Estimates for ideal, clean interfaces

With surrogate r2SCAN+rVV10, we obtain for a film of BaZrN2(001) on PtGeSe(010) a work of separation of 0.74 J m-2. With surrogate r2SCAN+rVV10, we obtain for R-3m MoB2(10-11) on Imm2 Cu2GeTe3(010) a work of separation of 2.11 J m-2.